# Predictions of a model fitted to DFT for possibly hypothetical materials

[ML-r²SCAN+rVV10 with HSE06 band edges] Ru(0001)/scheelite-type BaWO4(101): n-type SBH = 2.2 eV
[ML-HSE06] Cs2Ba2O3 (cesium barium oxide) [P2_1/c]: predicted band gap Eg = 2.7 eV
[ML-r²SCAN] Ca2NiRh3Sb4 (calcium nickel rhodium antimonide) [P-4m2]: formation energy = -0.7 eV atom⁻¹
[ML-r²SCAN+rVV10 with HSE06 band edges] TaN(110)–SnS2 monolayer interface (remark: this method failed a lab check): n-type SBH = 0.6 eV
[ML-r²SCAN] Fe-Pd compound Fe8Pd [R-3]: G-modulus = 69 GPa
[ML-r²SCAN] HfTi3CN3 [Pm-3m], (100) face: specific surface energy = 1.5 J m⁻²
[ML-r²SCAN+rVV10] AgMg(110)/X1 oxyorthosilicate-type La2SiO5(100) (remark: this method failed a lab check): W_sep = 1.0 J m⁻²
[ML-r²SCAN] V2H on 6H-SiC(000-1): interfacial energy = 1.3 J m⁻²
[an ML model of the study of adsorption in HSE06+D4 (starting from r²SCAN's structures)] MgMnSi3NiPt [P2_1/m], (011) face: E_ads(F) from HSE06+D4 = -2.0 eV
[ML-r²SCAN] Y2Zn12Al5 [R-3m]: incompressibility = 90 GPa
[ML-r²SCAN with hybrid band edges] Ba0.7Lu0.3O1.15/Ge insulator-semiconductor interface (remark: a learned potential made the glass; this method failed a lab check): electron tunneling barrier = 2.0 eV
[an ML model of a dielectric-dependent hybrid with spin–orbit coupling] KTa0.75Nb0.25O3/PbHfO3 heterostructure grown on PrScO3(001) (remark: this method failed a lab check): conduction band discontinuity ΔEc (positive if higher in the second layer) = 0.7 eV